Q: What does ML-r2SCAN meta-GGA give for Zr0.5Cu0.5 metallic glass (remark: a learned potential made the glass)?
A: The ΔEf is -0.04 eV atom⁻¹.

Task: estimate the ML-r²SCAN+rVV10 result for amorphous Y66Hf34 oxide (remark: a learned potential made the glass).
Answer: ΔEf -3.77 eV atom⁻¹